Neural-network predictions for real and hypothetical materials (not simulated directly).

We ran ML-HSE06 on NaLi(SeO₄)F·2H₂O [P2₁/m] and found that its ε_inf is 2.26.
When amorphous Mg₃₄.₉Si₁₁.₆O₄₄.₄N₉.₁ is calculated with ML-HSE06 (remark: a learned potential made the glass), the predicted E_gap (incl. tail states) is 3.87 eV.
When Li3Ag2AlGe2O8 [P1] (temperature: 300) is calculated with ML-r2SCAN, the average lattice thermal conductivity κ_L at 300 K without isotope scattering (Boltzmann transport equation, r2SCAN) is 2.52 W/m-K.
When Ba₃SeO₆ [R-3] is calculated with ML-r2SCAN, the formation energy per atom is -2.25 eV atom⁻¹.
We ran ML-PBEsol on the (01-18) surface of GaYO3 [R-3c] and found that its valence band maximum below the vacuum level is 6.36 eV.
When V_P in ScPSe₃S [P-1] (defect formation energy minimized over growth conditions) is calculated with ML-r2SCAN+rVV10 with HSE06 band edges (remark: further charges may be stable), the midgap formation energy is 1.75 eV.
We ran an ML model of a dielectric-dependent hybrid + spin-orbit coupling on the interface of β-Ga₀.₇₅Al₁.₂₅O₃ with β-Al₀.₇₅In₀.₅Ga₀.₇₅O₃ on β-Al₀.₇₅Ga₁.₂₅O₃(−201) (remark: this method failed a lab check) and found that its conduction band offset ΔE_c (positive if lower in the first layer) is -0.98 eV.
When a PbS(100)/Gd₂O₃(110) junction is calculated with ML-r2SCAN+rVV10 with HSE06 band edges (remark: 4f levels left out), the valence band offset ΔE_v (positive if lower in the substrate) is 2.58 eV.
We ran ML-r2SCAN on Ga₂Re₂P₂O₁₅ [C2/c] and found that its ε_inf is 3.05.
We ran ML-r2SCAN with hybrid band edges on amorphous MgO/GaSb (remark: a learned potential made the glass; this method failed a lab check) and found that its electron injection barrier is 1.84 eV.
We ran ML-r2SCAN+U on NbTeO(PO₄) [P2₁/c] and found that its shear modulus G is 41.3 GPa.
We ran ML-r2SCAN+rVV10 with HSE06 band edges on a HfGeO₄(103)/CuInSe₂(101) junction and found that its valence band offset ΔE_v (positive if lower in the substrate) is -2.84 eV.
When W(110) on MoB(110) (α-MoB structure) is calculated with ML-r2SCAN+rVV10 (remark: this method failed a lab check), the ideal work of separation is 4.93 J/m2.
When a (100)-oriented surface of ZrMnAu₂ intermetallic [Fm-3m] is calculated with ML-r2SCAN, the surface formation energy is 1.51 J/m2.
We ran ML-r2SCAN+rVV10 on Ho₂MgGeO₆ [P2₁/c] and found that its compression modulus is 192 GPa.
We ran ML-PBEsol on a (100)-oriented surface of erbium manganese silicide (ErMnSi) [Pnma] and found that its surface formation energy is 1.85 J/m2.